Estimates, from a fitted model

Thanks — so Yb3ClO4 has an ML-estimated high-frequency dielectric constant of 3.61, right?

Thanks — so Pb1.83Cu0.3Nb1.7O6.39 has an ML-estimated high-frequency dielectric constant of 6.4, right?